Estimates, from a fitted model

# ML-estimated formation enthalpy [eV/atom]; ML-estimated rigidity modulus [gigapascals]; ML-estimated thermal conductivity k [W/(m K)]; ML-estimated temperature of fusion [K]; ML-estimated bulk modulus [GPa]
GdFeS₃ is -1.4, 37.0, 1.63, 1500, 80
Y3AlN2 is -1.4, 78, 16.0, 2100, 110
Al₁.₉₉Ti₀.₀₁O₃ is -3.5, 157, 24.8, 2200, 240
MoPd₃ is -0.08, 87, 32.1, 1700, 210
Yb₆Ga₄NiPd₂ is -0.69, 24.9, 10.0, 1100, 66
Ca₂BeMoO₆ is -2.9, 76, 2.98, 1900, 140
Ti₂Ag is -0.03, 43.6, 28.5, 1400, 120
Al₀.₆₁B₀.₃₉N is -1.4, 151, 24.6, 1900, 230
GeNi₂ is -0.31, 49.1, 22.0, 1300, 180
CuBi₆O₁₀ is -1.2, 29.1, 1.53, 1200, 60
Ca₀.₉₈Gd₀.₀₂F₂.₀₁₂₂ is -4.3, 42.6, 7.9, 1700, 80
Ag₉SbSe₆ is -0.16, 11.8, 0.192, 960, 46
As₄Zn₅ is -0.23, 33.3, 1.88, 1100, 64
BaHfAlO₄F is -3.7, 58, 2.69, 2100, 110
BaBi₂O₄ is -1.8, 18.3, 1.63, 1200, 26
SnCl₄ (tin(IV) chloride) is -1.1, 4.60, 1.25, 290, 8
Cs₆K₂Ti₃ZnBr₂₂ is -1.7, 6.2, 0.377, 740, 12
H₃BN₂ is -0.50, 13.2, 5.6, 490, 17
Sb₆H₄S₄ is -0.08, 10.9, 1.51, 530, 18
NdIO is -3.0, 23.1, 2.86, 1700, 39
CrIr8 is -0.09, 221, 78, 2500, 320
Pr₅As₃ is -1.3, 34.1, 4.40, 2000, 67
Cs₂LiBiCl₆ is -1.8, 10.5, 0.393, 830, 20
H2O3 is -0.22, 7.5, 2.88, 220, 11
BiS₀.₉Se₀.₁Br is -0.57, 13.1, 0.72, 780, 27
Hf(SO₃)₂ is -2.1, 20.5, 3.46, 980, 34
Ta₅In₃ is -0.05, 61, 10.0, 1900, 150
NaH₂F₃ is -2.2, 9.7, 3.02, 370, 21
CoF₅ is -1.4, 12.4, 2.24, 320, 15
EuGdO₃ is -3.6, 65, 3.81, 2400, 140
TbZn₂Si₂P₅ is -0.62, 46.3, 3.57, 1600, 80
Ba₄AsS₂ (space group Cmcm) is -1.8, 18.8, 0.74, 1700, 35